Machine-learning estimates, not calculations

surrogate r²SCAN+rVV10 run on orthorhombic LaGaO₃ (110) with an orthorhombic LaFeO₃ (110) overlayer finished: work of separation W_sep = 3.25 J/m²
surrogate r²SCAN+rVV10 run on Pm-3m TiRu(111) on Fd-3m LaPt2(111) finished: work of separation W_sep = 3.37 J/m²
surrogate r²SCAN+rVV10 run on film of W (110) on MgCO₃ (101̄4) (remark: this method failed a lab check: a work of adhesion's change between two substrates) finished: work of separation W_sep = 0.79 J/m²
surrogate r²SCAN+rVV10 run on kagome CoSn (202̄1) with a TaN (112̄0) (P6̄m2) overlayer finished: work of separation W_sep = 3.1 J/m²
surrogate r²SCAN+rVV10 run on cubic Li₃Sb (111) with a zircon-type NbBO₄ (110) overlayer finished: work of separation W_sep = 1.04 J/m²
surrogate r²SCAN+rVV10 run on rhombohedral Al₂O₃ (011̄2) with a cubic Nb₃Ge (110) overlayer (remark: this method failed a lab check: work of separation) finished: work of separation W_sep = 2.13 J/m²
surrogate r²SCAN+rVV10 run on trigonal CaCd₂P₂ (101̄1) with an orthorhombic Sb₂Se₃ (101) overlayer finished: work of separation W_sep = 0.48 J/m²
surrogate r²SCAN+rVV10 run on chalcopyrite CuInTe₂ (103) with a hexagonal CuScO₂ (101̄0) overlayer finished: work of separation W_sep = 0.71 J/m²
surrogate r²SCAN+rVV10 run on P-3m1 SiTe2(0001) on Pm-3m MgAu(110) finished: work of separation W_sep = 0.98 J/m²
surrogate r²SCAN+rVV10 run on fcc Pt (111) with a hexagonal La₁₀Si₈O₃ (101̄0) overlayer finished: work of separation W_sep = 4.01 J/m²
surrogate r²SCAN+rVV10 run on P4/nmm Ta2Se(001) on I-42d AgInTe2(001) (remark: this method failed a lab check: work of separation) finished: work of separation W_sep = 0.3 J/m²
surrogate r²SCAN+rVV10 run on tetragonal LaCuOSe (102) with a monoclinic Ni₃Sn₄ (001) overlayer (remark: this method failed a lab check: work of separation) finished: work of separation W_sep = 1.16 J/m²
surrogate r²SCAN+rVV10 run on orthorhombic Ca₂Ge (001) with an orthorhombic Co₂Si (100) overlayer (remark: this method failed a lab check: work of separation) finished: work of separation W_sep = 2.24 J/m²
surrogate r²SCAN+rVV10 run on film of Ca (001) on Zr-terminated Zr₂SnC (0001) (remark: this method has passed no lab check, and failed one on pairs that react) finished: work of separation W_sep = 1.83 J/m²
surrogate r²SCAN+rVV10 run on bcc V (100) with a tetragonal W₅Si₃ (100) overlayer finished: work of separation W_sep = 3.9 J/m²
surrogate r²SCAN+rVV10 run on orthorhombic AlO₂H (100) with a β-PbF₂ (110) overlayer finished: work of separation W_sep = 0.48 J/m²
surrogate r²SCAN+rVV10 run on bcc Nb (100) with a cubic ScB₁₂ (100) overlayer finished: work of separation W_sep = 5.16 J/m²
surrogate r²SCAN+rVV10 run on monoclinic HfS₃ (001) with a stannite Cu₂CdGeTe₄ (001) overlayer finished: work of separation W_sep = 0.27 J/m²
surrogate r²SCAN+rVV10 run on cubic RbMnF₃ (100) with a tetragonal Ba₃In₂O₆ (001) overlayer finished: work of separation W_sep = 1.79 J/m²
surrogate r²SCAN+rVV10 run on tetragonal CdZnTe₂ (100) [zincblende (110)] with a cubic ScAuSn (100) overlayer finished: work of separation W_sep = 0.9 J/m²
surrogate r²SCAN+rVV10 run on rhombohedral Bi₂Se₃ (0001) with an orthorhombic Ag₃PS₄ (010) overlayer finished: work of separation W_sep = 0.3 J/m²
surrogate r²SCAN+rVV10 run on fcc Ag (100) with a marcasite-type NiSb₂ (101) overlayer finished: work of separation W_sep = 1.57 J/m²
surrogate r²SCAN+rVV10 run on tetragonal MgH₂ (100) with a fcc Pb (110) overlayer (remark: this method failed a lab check: work of separation) finished: work of separation W_sep = 0.32 J/m²
surrogate r²SCAN+rVV10 run on hexagonal GaN (101̄0) with a bcc W (110) overlayer (remark: this method failed a lab check: work of separation) finished: work of separation W_sep = 3.09 J/m²
surrogate r²SCAN+rVV10 run on Fm-3m Ag(110) on P4132 Nb3Al2C(110) finished: work of separation W_sep = 2.8 J/m²
surrogate r²SCAN+rVV10 run on P2/c GdTaO4(001) on Pbcn Rh2O3(100) finished: work of separation W_sep = 2.38 J/m²
surrogate r²SCAN+rVV10 run on cubic CaS (100) with a cubic TiN (100) overlayer (remark: this method failed a lab check: work of separation) finished: work of separation W_sep = 0.54 J/m²
surrogate r²SCAN+rVV10 run on zinc-blende ZnTe (100) with a monoclinic Pt₆Si₅ (001) overlayer (remark: this method failed a lab check: work of separation) finished: work of separation W_sep = 1.28 J/m²
surrogate r²SCAN+rVV10 run on tetragonal PtS (101) with a rhombohedral Ni₃Se₂ (011̄2) overlayer (remark: this method failed a lab check: work of separation) finished: work of separation W_sep = 1.16 J/m²
surrogate r²SCAN+rVV10 run on R-3m Sb(0001) on P6322 BaAl2O4(0001) (remark: this method failed a lab check: work of separation) finished: work of separation W_sep = 0.45 J/m²
surrogate r²SCAN+rVV10 run on bcc Cr (111) with a cubic TaN (100) overlayer finished: work of separation W_sep = 2.67 J/m²
surrogate r²SCAN+rVV10 run on F-43m CdTe(110) on F-43m BP(100) finished: work of separation W_sep = 1.24 J/m²